Estimated by a model fitted to DFT

At the ML-estimated r2SCAN+rVV10 level, Mo$_3$B$_2$ (100) [P4/mbm] on top of GeTe (111) [Fm$\bar{3}$m] (remark: this method failed a lab check: work of separation) shows a work of separation of 2.84 J m⁻².
According to ML-estimated r2SCAN+rVV10, Er$_2$O$_2$Se (0001) [P$\bar{3}$m1] on top of SiO$_2$ (001) [P4$_1$2$_1$2] has a work of separation of 2.04 J m⁻².
At the ML-estimated r2SCAN+rVV10 level, LaSe (100) [Fm$\bar{3}$m] on top of W$_5$Si$_3$ (100) [I4/mcm] shows a work of separation of 2 J m⁻².
At the ML-estimated r2SCAN+rVV10 level, DyH$_2$ (111) [Fm$\bar{3}$m] on top of Sb$_2$Te$_3$ (0001) [R$\bar{3}$m] (remark: this method failed a lab check: work of separation) shows a work of separation of 0.87 J m⁻².
At the ML-estimated r2SCAN+rVV10 level, Ni (111) [Fm$\bar{3}$m] on top of Zr$_3$AlN (001) [Cmcm] shows a work of separation of 4.02 J m⁻².
At the ML-estimated r2SCAN+rVV10 level, Nb$_3$Ge (110) [Pm$\bar{3}$n] on top of Lu$_2$Ti$_2$O$_7$ (110) [Fd$\bar{3}$m] (remark: this method failed a lab check: work of separation) shows a work of separation of 1.79 J m⁻².
According to ML-estimated r2SCAN+rVV10, Ca(111) on ThO2(111) (fluorite structure) (remark: this method failed a lab check: a work of adhesion's change between two substrates) has a work of separation of 0.98 J m⁻².
At the ML-estimated r2SCAN+rVV10 level, NdGa$_2$ (0001) [P6/mmm] on top of Be (0001) [P6$_3$/mmc] shows a work of separation of 2.7 J m⁻².